Estimates, from a fitted model

For each compound: ML-estimated phonon thermal conductivity [W m⁻¹ K⁻¹]; ML-estimated energy of formation [eV/atom]; ML-estimated Debye temperature θ_D [K]; ML-estimated highest zone-center phonon frequency [cm⁻¹]; ML-estimated Young's modulus [GPa]
BeGeAs2 | 37.1 -0.21 410 555 130
Yb0.94Fe3.3Ni0.7Sb12.07 | 1.22 -0.20 273 256 120
Ti9BMo4 | 9.7 -0.19 370 459 160
lithium silver phosphide (Li2AgP) | 1.59 -0.55 349 396 90
cadmium nickel molybdenum phosphide (Cd2NiMoP5) | 3.36 -0.31 331 454 130
dysprosium platinum antimonide (DyPtSb) | 2.97 -1.28 254 160 140
MgSnP2 | 14.3 -0.42 346 370 74
scandium silver telluride (ScAgTe2) | 0.76 -0.92 184 212 54